ML-r²SCAN with HSE06 band edges gives an oxygen interstitial (Oᵢ) in GeSi₂O₆ [C2/c] (remark: further charges may be stable) a transition level above valence band (+1/0) of 1.23 eV.
ML-DFT-HSE06 gives interstitial Sr in Sr2CaN2 [Ia-3] (remark: further charges may be stable) a transition level above valence band (+1/0) of 1.74 eV.
ML-DD-RSH-CAM predicts that aluminum replacing zinc (Al_Zn) in MgZn₂O₃ [Imm2] (remark: further charges may be stable) has a transition level above valence band (+1/0) of 4.87 eV.
ML-r²SCAN with HSE06 band edges gives lanthanum replacing calcium (La_Ca) in SrCaSn [Pnma] (remark: further charges may be stable) a transition level above valence band (+1/0) of 0.64 eV.
ML-DFT-HSE06 gives scandium replacing calcium (Sc_Ca) in Ca₄GeN₄ [P2₁/c] (remark: further charges may be stable) a transition level above valence band (+1/0) of 2.40 eV.
ML-DFT-HSE06 gives Ge on As's site in GaAs [P63mc] (remark: further charges may be stable) a transition level above valence band (+1/0) of 0.01 eV.
ML-r²SCAN with HSE06 band edges gives aluminum replacing zinc (Al_Zn) in BaZn₂Si₂O₇ [Cmcm] (remark: further charges may be stable) a transition level above valence band (+1/0) of 5.08 eV.
ML-r²SCAN with HSE06 band edges predicts that cobalt replacing magnesium (Co_Mg) in MgZn₂Se₃ [Cc] (remark: further charges may be stable) has a transition level above valence band (+1/0) of 0.16 eV.
ML-r²SCAN with HSE06 band edges gives titanium replacing aluminum (Ti_Al) in hexagonal tungsten bronze-type AlF₃ (remark: further charges may be stable) a transition level above valence band (+1/0) of 5.15 eV.
ML-DD-RSH-CAM gives S vacancy in Sc2Te2S [R-3m] (remark: further charges may be stable) a transition level above valence band (+1/0) of 0.83 eV.
ML-DFT-HSE06 predicts that tungsten replacing niobium (W_Nb) in monoclinic SrNb₂O₆ (remark: further charges may be stable) has a transition level above valence band (+1/0) of 3.96 eV.
ML-r²SCAN with HSE06 band edges predicts that an iodine-site vacancy (V_I) in Te(OH)I [Pnma] (remark: further charges may be stable) has a transition level above valence band (+1/0) of 1.81 eV.
ML-r²SCAN with HSE06 band edges gives arsenic replacing selenium (As_Se) in SnSe₂ [Fd-3m] (remark: further charges may be stable) a transition level above valence band (+1/0) of 0.56 eV.
ML-DFT-HSE06 predicts that selenium replacing phosphorus (Se_P) in Li₂P₃ [C2/m] (remark: further charges may be stable) has a transition level above valence band (+1/0) of 0.94 eV.
ML-DFT-HSE06 predicts that Cl on O's site in Ca3SiO [Pnma] (remark: further charges may be stable) has a transition level above valence band (+1/0) of 0.57 eV.
ML-DFT-HSE06 gives fluorine replacing selenium (F_Se) in ordered GeTe₀.₂₅Se₀.₇₅ [R3m] (remark: further charges may be stable) a transition level above valence band (+1/0) of 0.41 eV.
ML-DD-RSH-CAM predicts that an oxygen-site vacancy (V_O) in Ag₃Sc(AsO₄)₂ [C2/m] (remark: further charges may be stable) has a transition level above valence band (+1/0) of 1.69 eV.
ML-DD-RSH-CAM predicts that Co on Cu's site in Cu2Al2Te3Se [C2] (remark: further charges may be stable) has a transition level above valence band (+1/0) of 1.41 eV.
ML-DFT-HSE06 gives gadolinium replacing barium (Gd_Ba) in Ba₂ZnSb₂ [Ibam] (remark: further charges may be stable; 4f levels left out) a transition level above valence band (+1/0) of 0.77 eV.
ML-DFT-HSE06 predicts that Te on Sb's site in Ca5Ga2Sb6 [Pbam] (remark: further charges may be stable) has a transition level above valence band (+1/0) of 0.38 eV.
ML-r²SCAN+rVV10 with HSE06 band edges gives Cl on S's site in P2S7 [P21/c] (remark: further charges may be stable) a transition level above valence band (+1/0) of 1.56 eV.
ML-r²SCAN with HSE06 band edges predicts that F on O's site in Cu2MgO4 [I41/a] (remark: further charges may be stable) has a transition level above valence band (+1/0) of 1.61 eV.
ML-DD-RSH-CAM gives Nb on Zn's site in Zn3GaAlSe6 [R3] (remark: further charges may be stable) a transition level above valence band (+1/0) of 1.77 eV.
ML-DFT-HSE06 gives iron replacing nickel (Fe_Ni) in MgNi₃O₄ [Cm] (remark: further charges may be stable) a transition level above valence band (+1/0) of 2.12 eV.